Machine-learning estimates for real and hypothetical materials (not calculations).

Compound & Space group & Case & Theory & Result \\
\hline
AuAlF$_8$ & C2/m & - & ML-r²SCAN & bandgap (r2SCAN, SOC not included) 2.12 eV \\
W$_5$Si & Cmmm & - & ML-r²SCAN & Poisson coefficient 0.307 \\
CuMgSi$_2$O$_6$ & C2/c & - & ML-r²SCAN & magnetic energy difference ΔE = E$_{other}$ − E$_{FM}$ (lowest-energy other order) -2 meV per magnetic atom \\
Ba$_2$Al$_5$InGe$_2$O$_{15}$ & R3m & for T = 300 K & ML-r²SCAN & 90% thermal conductivity accumulation frequency 279 1/cm \\
Sc$_2$ZrO$_5$ & Pnma & - & ML-r²SCAN+SOC & valence-band spin splitting 0.00 meV \\
Te$_3$Zn & P$\bar{4}$m2 & - & ML-r²SCAN & total magnetic moment per atom 0.000 μB/atom \\
CsAg$_5$O$_{12}$ & P$\bar{1}$ & - & ML-r²SCAN+U+rVV10 & total magnetic moment per atom 0.001 μB/atom \\
Hf$_3$RhB$_5$ & Cmcm & - & ML-r²SCAN & ε″ (interband, 1.25 eV) 27.5 \\